Surrogate-model predictions for real and hypothetical materials

SiSr$_5$Zn$_4$ [P4/mmm] by ML-r2SCAN -> smallest principal plasma frequency 3.07 eV
Bi$_2$K$_3$LaTe$_6$ [C2/m] by ML-r2SCAN+rVV10 -> valence-band density-of-states effective mass 3.74 m_0